Compound; Theory; Remark; Result
VZr deposited on a-HfSiO4, with 2 O/nm² at the interface; ML-DFT-r2SCAN; "a learned potential made the glass; this method failed a lab check"; effective work function 3.92 eV
amorphous Sn0.35Al0.25Ga0.24In0.16O1.68; ML-DFT-r2SCAN; a learned potential made the glass; low-frequency dielectric constant 12.8